# Learned estimates of DFT results for possibly hypothetical materials

* R-3m YOF(0001) on I-4 ZnGa2Se4(100): ML-r²SCAN+rVV10 shortest distance across the interface 3.0 Å
* film of TiTe₂(0001) on InP(110): ML-r²SCAN+rVV10 shortest distance across the interface 3.4 Å
* film of Li₂S(111) on ZnGa₂O₄(110): ML-r²SCAN+rVV10 shortest distance across the interface 1.8 Å
* P21/m MoTe2(001) on Fm-3m CoSi2(111): ML-r²SCAN+rVV10 shortest distance across the interface 2.8 Å